Machine-learning estimates, not calculations

crystal	theory	remark	work of separation per unit area [J/m2]
film of Fm-3m Pb(111) on F-43m BAs(111)B	ML-predicted r²SCAN+rVV10	this method failed a lab check: work of separation	1.16